Estimated by a model fitted to DFT

Fd-3m ScNi2(110) on Cmce Ga(111) | surrogate r2SCAN+rVV10 | work per unit area to separate the interface into two free surfaces: 3.56 J/m2
Cu(111) in contact with HfGeO4(112) | surrogate r2SCAN+rVV10 (remark: this method failed a lab check: a work of adhesion's change between two substrates) | reversible work per unit area to separate the interface into two free surfaces: 1.65 J/m2
film of bcc K(100) on cubic BaF2(111) | surrogate r2SCAN+rVV10 (remark: this method failed a lab check: work of separation) | work per unit area to separate the interface into two free surfaces: 0.23 J/m2
film of cubic V3Ge(100) on kesterite Cu2ZnSnS4(001) | surrogate r2SCAN+rVV10 (remark: this method failed a lab check: work of separation) | work per unit area to separate the interface into two free surfaces: 3.02 J/m2
film of rock-salt TbN(100) on tetragonal CdSnAs2(110) | surrogate r2SCAN+rVV10 | work per unit area to separate the interface into two free surfaces: 0.75 J/m2
film of bcc Li(111) on orthorhombic Sr3Sn2O7(100) | surrogate r2SCAN+rVV10 (remark: this method failed a lab check: work of separation) | work per unit area to separate the interface into two free surfaces: 1.14 J/m2
film of ε-ZnO2H2(001) on trirutile MgSb2O6(101) | surrogate r2SCAN+rVV10 | work per unit area to separate the interface into two free surfaces: 1.71 J/m2
Pd(111) in contact with VB(101) | surrogate r2SCAN+rVV10 (remark: this method has passed no lab check, and failed one on pairs that react) | reversible work per unit area to separate the interface into two free surfaces: 4.12 J/m2